{"formula": "Be2Ge2As3P", "sg": "C2", "case": "O on P's site", "xc": "an ML model of the study of a defect (r²SCAN, against HSE06's band edges)", "remark": "further charges may be stable", "defect formation energy for a midgap Fermi level, minimized over the allowed atomic chemical potentials [eV]": 3.7}
{"formula": "SrS", "sg": "Fm-3m", "case": "Cr_Sr", "xc": "ML-r²SCAN+rVV10 with HSE06 band edges", "remark": "further charges may be stable", "(-1/0) charge transition level above the VBM [eV]": 2.9}
{"formula": "TaBa2N3", "sg": "R-3m", "xc": "ML-r2SCAN", "estimated VBM–CBM gap [eV]": 2.1}
{"formula": "P21/c NdCuS2 (001)/F-43m InP (111)B junction", "xc": "ML-r²SCAN+rVV10 with HSE06 band edges", "remark": "4f levels left out", "valence band offset ΔEv (positive if lower in InP) [eV]": -0.4}
{"formula": "YbLiP4O12", "sg": "C2/c", "xc": "ML-HSE06", "high-frequency dielectric constant": 2.5}
{"formula": "Ta4TiGeRu2O18", "sg": "P21", "case": "at T = 300 K", "xc": "ML-r²SCAN+rVV10", "isotope-pure lattice thermal conductivity (LTC) [W/(m·K)]": 6}
{"formula": "amorphous Te0.37Ge0.31Se0.19Si0.13", "xc": "an ML model of a learned potential", "volumetric mass density [g cm⁻³]": 4.6}
{"formula": "WIr on Ge(111)", "xc": "ML-r2SCAN", "interface energy per unit area [J/m^2]": 1.0}
{"formula": "InTa2C", "sg": "R-3m", "xc": "ML-r2SCAN", "estimated VBM–CBM gap [eV]": 0.0}
{"formula": "TiN (001) bonded to V2O5 (001)", "xc": "ML-r²SCAN+rVV10 with HSE06 band edges", "electron injection barrier [eV]": 0.4}
{"formula": "Ge8Te7S", "sg": "R3m", "xc": "ML-r²SCAN+rVV10", "ΔHf [eV/atom]": 0.0}
{"formula": "I-4 ZnAl2Te4 (100)/F-43m AlSb (110) interface", "xc": "ML-r²SCAN+rVV10", "remark": "this method failed a lab check", "interface separation energy [J/m^2]": 0.4}